Neural-network predictions for possibly hypothetical materials

TaC(100) [Fm-3m] deposited on ScAlN2(100) [Pmc2_1] [wurtzite (11-20)]
functional: ML-r2SCAN+rVV10
remark: this method failed a lab check
work of separation: 1.79 J/m²